MgHfOsAl intermetallic in Cc, temperature: 300 K
functional: ML-DFT (r2SCAN)
percentage contribution of four-phonon processes to the scattering of heat-carrying phonons: 3.50

Na5TaWSe8 (sodium tantalum tungsten selenide) in P31m, temperature: 300 K
functional: ML-r2SCAN+rVV10
percentage contribution of four-phonon processes to the scattering of heat-carrying phonons: 17.1